- Ba2Sr2Zr3PbO10 (space group #5), temperature: 300: ML-r2SCAN meta-GGA isotopically pure average lattice thermal conductivity at room temperature (r2SCAN, BTE) 1.63 W/m·K
- K2HfSe3 (space group #11), Se vacancy defect (VSe): ML-HSE06 hybrid DFT (remark: further charges may be stable) charge-state transition level (1+/0) referenced to the VBM 1.95 eV
- Cs4CaCd3F12 (space group #166): ML-r2SCAN meta-GGA (remark: without LO-TO splitting) maximum zone-center phonon frequency (no LO-TO splitting) 475 cm-1
- ScNbO4 (space group #30), vanadium on the Nb site: ML-r2SCAN with HSE06 band edges (remark: further charges may be stable) charge-state transition level (0/1-) referenced to the VBM 3.13 eV